These calculated values have been blurred a little, so none is exact

{"formula": "GeO2", "sg": "P3121", "case": "F migration by the vacancy mechanism, α-quartz, on O's site, paired with a vacancy of O, charge +1", "xc": "approximate HSE06", "migration barrier for 3D percolation [eV]": 3.96}
{"formula": "HZO (HfZrO4)", "sg": "Pc, #7", "case": "Ti_Hf, an ordered alloy", "xc": "approximate HSE06", "ε(0/+1) − Ev [eV]": 0.86}
{"formula": "zincblende gallium(III) arsenide", "case": "V_Ga-Si_As associate", "xc": "approximate HSE06", "remark": "Si_As–v_Ga can rearrange into a lower defect; v_Ga can rearrange into a lower defect", "binding energy Eb for Fermi energy at the conduction band edge (energy released on pairing) [eV]": -0.69}
{"formula": "AlAs", "sg": "F-43m", "case": "O migration by the interstitial mechanism, zinc-blende, charge -2", "xc": "approximate HSE06", "migration barrier for 3D percolation [eV]": 2.65}
{"formula": "diamond cubic silicon", "case": "Ni_i-Bi_Si associate", "xc": "approximate HSE06", "binding energy Eb for neutral pair from neutral constituents (energy released on pairing) [eV]": -0.02}
{"formula": "low quartz (silicon dioxide)", "case": "Sn_Si-B_Si associate", "xc": "approximate HSE06", "remark": "the host may rearrange around B_Si–Sn_Si(+1)", "ε(0/+1) − Ev [eV]": 0.37}
{"formula": "hexagonal lanthana", "case": "V_O-Sr_La associate", "xc": "approximate HSE06", "binding energy Eb for Sr_La^{-1} + V_O^{+2} -> (Sr_La–V_O)^{+1} (energy released on pairing) [eV]": 0.14}
{"formula": "wurtzite aluminum nitride", "sg": "P6_3mc, #186", "case": "Ru diffusing interstitially, q = +1, unpaired electrons: 1", "xc": "approximate r2SCAN", "remark": "r2SCAN's barrier changed by +0.38 eV from the smaller supercell to the larger, so it may not be converged in the cell's size; The lowest form's or the saddle's largest moves, in the smaller cell and then in HSE06, add up to over 0.8 Å, so HSE06's value is less sure", "E_mig within the (0 0 1) plane [eV]": 0.73}